# Predictions of a model fitted to DFT for possibly hypothetical materials (not calculations)

SrCa2Zn2In2 [R-3m, No. 166] was studied in ML-DFT (r2SCAN), where its imaginary part of the interband dielectric function at 3 eV equals 8.6.

Within ML-r2SCAN+U shifted to the HSE06 gap, Li2CaNiF6 [Fm-3m, No. 225] is found to have a reciprocal dispersive power of 89.